Formula, Space group, Case, Method, Remark, Result
CaGe2O5, P-1, interstitial H, "an ML model of the study of a defect (r2SCAN, against HSE06's band edges)", further charges may be stable, defect formation enthalpy at mid-gap EF under the growth conditions most favourable to the defect 0.3 eV
BaO₂₄Ti₄V₆, R3̄, -, ML-DFT (r2SCAN), -, static relative permittivity 29